Crystal	Symmetry	System	Method	Remark	Result
PbZrₓTi₁₋ₓO₃ (x = 0.75)/Ba₀.₅Ca₀.₅Hf₀.₂₅Sn₀.₇₅O₃ heterojunction, (001) orientation, at the in-plane lattice constant of LaScO₃	-	-	an ML model of a dielectric-dependent hybrid + spin-orbit coupling	this method failed a lab check	hole barrier from the first layer into the second 1.53 eV
Ni (111)/SrMoO₃ (110) (cubic perovskite structure) stack	-	-	ML-r²SCAN+rVV10	this method failed a lab check	work of separation 2.06 J/m²
amorphous Zr93Co7 oxide	-	-	ML-r²SCAN+rVV10	a learned potential made the glass	formation energy -3.58 eV/atom
Ti₂V₂Hf₂Zn	I4/mmm, #139	-	ML-r²SCAN	-	plasma energy in r2SCAN 2.70 eV
chalcopyrite magnesium germanium arsenide	-	magnesium-on-germanium antisite (Mg_Ge), at the defect's most favorable μ limit	ML-r²SCAN with HSE06 band edges	further charges may be stable	formation energy with Fermi level in mid gap 1.28 eV
CaDy₂Se₄	P2/m, #10	-	ML-r²SCAN and r²SCAN+rVV10	-	electronic permittivity 6.05
Li₂WF₆	P4₂/mnm, #136	(110) facet	ML-r²SCAN	-	surface energy 0.43 J/m²
CoIrAs₆	C2/m, #12	(111) facet	ML-r²SCAN	-	surface energy 1.23 J/m²
interface between Ti₂Ga and InAs (110)	-	-	ML-r²SCAN with HSE06 band edges	this method failed a lab check	electron barrier -0.53 eV
NbAl₃ (niobium trialuminide)	P6₃/mmc, #194	(11-21) facet	ML-r²SCAN	-	surface energy 1.68 J/m²
ZrMn₅Al₃	Pnma, #62	(001) facet	ML-r²SCAN	-	work function 4.05 eV
V₂Se₉ (110)/Bi₂GeO₅ (110)	-	-	ML-r²SCAN+rVV10	this method failed a lab check	work of separation 0.53 J/m²
Fm-3m CaS(100) on P21 HfZrO4(001) [ferroelectric hafnia (100)]	-	-	ML-r²SCAN+rVV10	this method failed a lab check	work of separation 1.06 J/m²
InₓAl₁₋ₓP (x = 0.5)/GaAs₁₋ₓSbₓ (x = 0.25) heterojunction, (001) orientation, at the in-plane lattice constant of GaAs₀.₁₈₇₅P₀.₈₁₂₅	-	-	ML-HSE06 + spin-orbit coupling	this method failed a lab check	electron barrier from the first layer into the second 0.17 eV
ScHf₃Si₄	Pm, #6	(001) facet	ML-BEEF-vdW, on RPBE's structures	-	adsorption energy of O by BEEF-vdW -1.84 eV
Nb₂Mo₂C₃As₂	P-3m1, #164	-	ML-r²SCAN	-	predicted band gap 0.00 eV